These calculated values have been blurred a little, so none is exact

compound; case; functional; remark; binding energy (neutral pair from neutral constituents, energy released on pairing) [eV]
monoclinic hafnium oxide; interstitial N atom complexed with a Nb substitutional on Hf; approximate HSE06 hybrid DFT; "Nb_Hf–N_i can rearrange into a lower defect; N_i can rearrange into a lower defect"; 1.7